A fitted model's guesses for materials that may not exist (not first-principles results).

With ML-hybrid DFT (HSE06), we obtain for Mg3P2 (Pmma) an estimated VBM–CBM gap of 2.05 eV.